Machine-learning estimates, not calculations

surrogate HSE06 hybrid DFT predicts that the rhenium–nitrogen complex (Re(Ga)–N(i)) in beta-gallium(III) oxide (remark: shallow levels aren't counted) has a transition level above valence band (+3/+2) of 1.25 eV.

ML-predicted HSE06 hybrid DFT predicts that the arsenic–vacancy complex (As(O)–V(Hf)) in m-hafnia (remark: shallow levels aren't counted) has a transition level above valence band (-1/-2) of 3.26 eV.

ML-estimated HSE06 hybrid DFT gives the carbon–zirconium complex (C(Al)–Zr(Al)) in w-aluminum nitride (remark: shallow levels aren't counted) a transition level above valence band (+1/0) of 3.28 eV.

ML-estimated HSE06 hybrid DFT predicts that the niobium–hydrogen complex (Nb(Al)–H(i)) in alpha-aluminum oxide (remark: shallow levels aren't counted) has a transition level above valence band (+2/+1) of 3.62 eV.

estimated HSE06 hybrid DFT gives the copper–zinc complex (Cu(Ga)–Zn(Ga)) in hexagonal gallium nitride (remark: shallow levels aren't counted) a transition level above valence band (0/-1) of 0.58 eV.

ML-estimated HSE06 hybrid DFT predicts that the lutetium–yttrium complex (Lu(Mo)–Y(Mo)) in 2H-molybdenum disulphide (remark: shallow levels aren't counted) has a transition level above valence band (-1/-2) of 0.44 eV.

ML-estimated HSE06 hybrid DFT predicts that interstitial Li next to interstitial Li in α-quartz SiO2 (P3221) (remark: shallow levels aren't counted) has a transition level above valence band (+2/0) of 4.97 eV.

ML-estimated HSE06 hybrid DFT predicts that the fluorine–sulfur complex (F(O)–S(O)) in hexagonal lanthana (remark: shallow levels aren't counted) has a transition level above valence band (+1/-1) of 4.9 eV.

estimated HSE06 hybrid DFT predicts that the silver–nickel complex (Ag(C)–Ni(i)) in 4H-silicon carbide (remark: shallow levels aren't counted) has a transition level above valence band (-1/-2) of 2.4 eV.